Within ML-r²SCAN+rVV10 with HSE06 band edges, Pm-3m TbHg(100) on Fm-3m PbSe(110) (remark: this method failed a lab check; 4f levels left out) is found to have an Ec − EF at the interface of -0.21 eV. Within ML-DFT (r2SCAN), AlF8Pd2 [C2/m, #12] is found to have a bulk modulus of 64 GPa. Within an ML model of the study of a defect (r²SCAN, against HSE06's band edges), a F atom occupying a Se lattice site (FSe) in zinc selenide [P63mc, #186] (remark: further charges may be stable) is found to have an energy of formation of the defect with the Fermi energy at the gap centre, in the growth limit that favours it of 1.18 eV. Within ML-hybrid DFT (HSE06), B on Ta's site in Li7TaO6 [R3] (remark: further charges may be stable) is found to have a (+1/0) donor level above the valence band of 1.28 eV.